Estimates for ideal, clean interfaces

According to estimated r2SCAN+rVV10, Co2AlSi2(0001) (P-3m1) grown on RbO(011) (Immm) (remark: this method failed a lab check: work of separation) has a work of separation of 0.59 J/m2.
At the estimated r2SCAN+rVV10 level, Y2C3(100) (I-43d) grown on Mg(0001) (P63/mmc) shows a work of separation of 1.31 J/m2.
According to estimated r2SCAN+rVV10, Fm-3m TbN(100) on Fm-3m ScN(100) has a work of separation of 1.16 J/m2.
At the estimated r2SCAN+rVV10 level, Ag2F(10-10) (P-3m1) grown on ZrIr3(100) (Pm-3m) shows a work of separation of 2.82 J/m2.
At the estimated r2SCAN+rVV10 level, ZrO2(100) (P42/nmc) grown on HoNiSb(110) (F-43m) shows a work of separation of 1.66 J/m2.
According to estimated r2SCAN+rVV10, PdCoO2(0001) (R-3m) grown on Al5C3N(0001) (P63/mmc) (remark: this method failed a lab check: work of separation) has a work of separation of 3.38 J/m2.
According to estimated r2SCAN+rVV10, P63/mmc Hf(0001) on P63/mmc MnAs(10-10) has a work of separation of 3.02 J/m2.
According to estimated r2SCAN+rVV10, CuAl(11-2) (C2/m) grown on Hf2Si(101) (I4/mcm) has a work of separation of 3.42 J/m2.
At the estimated r2SCAN+rVV10 level, Mo2B(001) (I4/mcm) grown on Pd3Te2(010) (Cmcm) shows a work of separation of 3.44 J/m2.
At the estimated r2SCAN+rVV10 level, Ta2C(01-11) (P-3m1) grown on Be(10-11) (P63/mmc) shows a work of separation of 3.64 J/m2.
According to estimated r2SCAN+rVV10, P6/mmm ThNi2(10-10) on I-42d AgInS2(110) (remark: this method failed a lab check: work of separation) has a work of separation of 2.22 J/m2.
At the estimated r2SCAN+rVV10 level, Ru(10-10) (P63/mmc) grown on Ta5B6(010) (Cmmm) shows a work of separation of 6.47 J/m2.